| crystal | symmetry | method | α<sub>s</sub> (opaque sample) [%] |
|---|---|---|---|
| Nb<sub>5</sub>Ni<sub>4</sub>Al | No. 83 | ML-r2SCAN | 36.7 |
| Ca<sub>2</sub>IrCuPt | No. 44 | ML-r2SCAN | 48.6 |